1. amorphous aluminum yttrium hafnium oxide (Y/(Al+Y+Hf) = 0.36, Hf/(Al+Y+Hf) = 0.13): ML-r2SCAN with HSE06's shift (remark: a learned potential made the glass; this method failed a lab check) estimated optical band gap Eg from the Tauc plot 5.8 eV
2. amorphous aluminum potassium strontium oxide (K/(Al+K+Sr) = 0.3, Sr/(Al+K+Sr) = 0.24): ML-r2SCAN with HSE06's shift (remark: a learned potential made the glass; this method failed a lab check) estimated optical band gap Eg from the Tauc plot 4.6 eV
3. amorphous W-Te-Ga (32 at.% Te and 10 at.% Ga, balance W): ML-r2SCAN with HSE06's shift (remark: a learned potential made the glass; this method failed a lab check) estimated optical band gap Eg from the Tauc plot 1.9 eV
4. amorphous niobium hafnium oxide (Nb0.95Hf0.05O2.475): ML-r2SCAN with HSE06's shift (remark: a learned potential made the glass; this method failed a lab check) estimated optical band gap Eg from the Tauc plot 4.1 eV
5. amorphous Hf75Al25 oxynitride with 47% N: ML-r2SCAN with HSE06's shift (remark: a learned potential made the glass; this method failed a lab check) estimated optical band gap Eg from the Tauc plot 3.5 eV
6. amorphous scandium hafnium zirconium oxide (Hf/(Sc+Hf+Zr) = 0.3, Zr/(Sc+Hf+Zr) = 0.18): ML-r2SCAN with HSE06's shift (remark: a learned potential made the glass; this method failed a lab check) estimated optical band gap Eg from the Tauc plot 5.3 eV
7. amorphous silicon zirconium titanium boron oxide (Zr/(Si+Zr+Ti+B) = 0.26, Ti/(Si+Zr+Ti+B) = 0.2, B/(Si+Zr+Ti+B) = 0.06): ML-r2SCAN with HSE06's shift (remark: a learned potential made the glass; this method failed a lab check) estimated optical band gap Eg from the Tauc plot 4.6 eV
8. amorphous Si67Ta33 oxynitride with 56% N: ML-r2SCAN with HSE06's shift (remark: a learned potential made the glass; this method failed a lab check) estimated optical band gap Eg from the Tauc plot 3.5 eV
9. amorphous Ga41Sb19As9Te31: ML-r2SCAN with HSE06's shift (remark: a learned potential made the glass; this method failed a lab check) estimated optical band gap Eg from the Tauc plot 0.6 eV
10. amorphous lanthanum tantalum yttrium phosphorus oxide (Ta/(La+Ta+Y+P) = 0.23, Y/(La+Ta+Y+P) = 0.22, P/(La+Ta+Y+P) = 0.13): ML-r2SCAN with HSE06's shift (remark: a learned potential made the glass; this method failed a lab check) estimated optical band gap Eg from the Tauc plot 5.3 eV
11. amorphous Si4Te78S18: ML-r2SCAN with HSE06's shift (remark: a learned potential made the glass; this method failed a lab check) estimated optical band gap Eg from the Tauc plot 0.6 eV
12. amorphous tantalum aluminum oxide (Al/(Ta+Al) = 0.32): ML-r2SCAN with HSE06's shift (remark: a learned potential made the glass; this method failed a lab check) estimated optical band gap Eg from the Tauc plot 4.8 eV
13. amorphous Si55S27Hf18: ML-r2SCAN with HSE06's shift (remark: a learned potential made the glass; this method failed a lab check) estimated optical band gap Eg from the Tauc plot 1.8 eV
14. amorphous niobium bismuth tungsten oxide (Nb0.87Bi0.08W0.05O2.445): ML-r2SCAN with HSE06's shift (remark: a learned potential made the glass; this method failed a lab check) estimated optical band gap Eg from the Tauc plot 4.0 eV
15. amorphous germanium aluminum strontium oxide (Al/(Ge+Al+Sr) = 0.18, Sr/(Ge+Al+Sr) = 0.15): ML-r2SCAN with HSE06's shift (remark: a learned potential made the glass; this method failed a lab check) estimated optical band gap Eg from the Tauc plot 4.6 eV
16. amorphous Si92Ca8 oxynitride with 40% N: ML-r2SCAN with HSE06's shift (remark: a learned potential made the glass; this method failed a lab check) estimated optical band gap Eg from the Tauc plot 5.3 eV
17. amorphous titanium lanthanum oxide (La/(Ti+La) = 0.43): ML-r2SCAN with HSE06's shift (remark: a learned potential made the glass; this method failed a lab check) estimated optical band gap Eg from the Tauc plot 4.4 eV
18. amorphous Zr51Hf28Ti16Al5 oxide: ML-r2SCAN with HSE06's shift (remark: a learned potential made the glass; this method failed a lab check) estimated optical band gap Eg from the Tauc plot 4.4 eV
19. amorphous As-Si-Se (33 at.% Si and 29 at.% Se, balance As): ML-r2SCAN with HSE06's shift (remark: a learned potential made the glass; this method failed a lab check) estimated optical band gap Eg from the Tauc plot 1.6 eV
20. amorphous As29Ge27S44: ML-r2SCAN with HSE06's shift (remark: a learned potential made the glass; this method failed a lab check) estimated optical band gap Eg from the Tauc plot 1.4 eV
21. amorphous TiHfInON (19.4 at.% Ti, 13.1 at.% Hf, 7.1 at.% In, 30.2 at.% O and 30.2 at.% N): ML-r2SCAN with HSE06's shift (remark: a learned potential made the glass; this method failed a lab check) estimated optical band gap Eg from the Tauc plot 2.9 eV
22. amorphous Sb-Ge-Se (34 at.% Ge and 21 at.% Se, balance Sb): ML-r2SCAN with HSE06's shift (remark: a learned potential made the glass; this method failed a lab check) estimated optical band gap Eg from the Tauc plot 0.3 eV
23. amorphous Si-Ti-O (cation ratio Si:Ti = 59:41): ML-r2SCAN with HSE06's shift (remark: a learned potential made the glass; this method failed a lab check) estimated optical band gap Eg from the Tauc plot 4.7 eV
24. amorphous silicon tantalum oxide (Ta/(Si+Ta) = 0.29): ML-r2SCAN with HSE06's shift (remark: a learned potential made the glass; this method failed a lab check) estimated optical band gap Eg from the Tauc plot 5.4 eV
25. amorphous Se-S-Ge-Te (22 at.% S, 16 at.% Ge and 10 at.% Te, balance Se): ML-r2SCAN with HSE06's shift (remark: a learned potential made the glass; this method failed a lab check) estimated optical band gap Eg from the Tauc plot 1.6 eV
26. amorphous YGeON (37.2 at.% Y, 5.1 at.% Ge, 41.6 at.% O and 16.2 at.% N): ML-r2SCAN with HSE06's shift (remark: a learned potential made the glass; this method failed a lab check) estimated optical band gap Eg from the Tauc plot 3.4 eV
27. amorphous Si57Ca32Co11 oxide: ML-r2SCAN with HSE06's shift (remark: a learned potential made the glass; this method failed a lab check) estimated optical band gap Eg from the Tauc plot 4.9 eV
28. amorphous Mo61Ge32Na7 oxide: ML-r2SCAN with HSE06's shift (remark: a learned potential made the glass; this method failed a lab check) estimated optical band gap Eg from the Tauc plot 4.1 eV
29. amorphous HfAlON (25.3 at.% Hf, 10.3 at.% Al, 61.2 at.% O and 3.2 at.% N): ML-r2SCAN with HSE06's shift (remark: a learned potential made the glass; this method failed a lab check) estimated optical band gap Eg from the Tauc plot 4.9 eV
30. amorphous zirconium tantalum aluminum lutetium oxide (Ta/(Zr+Ta+Al+Lu) = 0.27, Al/(Zr+Ta+Al+Lu) = 0.11, Lu/(Zr+Ta+Al+Lu) = 0.04): ML-r2SCAN with HSE06's shift (remark: a learned potential made the glass; this method failed a lab check) estimated optical band gap Eg from the Tauc plot 4.9 eV
31. amorphous LaAlON (24.9 at.% La, 20.4 at.% Al, 27.9 at.% O and 26.8 at.% N): ML-r2SCAN with HSE06's shift (remark: a learned potential made the glass; this method failed a lab check) estimated optical band gap Eg from the Tauc plot 3.2 eV
32. amorphous Ge-Te-Se-Si (25 at.% Te, 25 at.% Se and 16 at.% Si, balance Ge): ML-r2SCAN with HSE06's shift (remark: a learned potential made the glass; this method failed a lab check) estimated optical band gap Eg from the Tauc plot 0.8 eV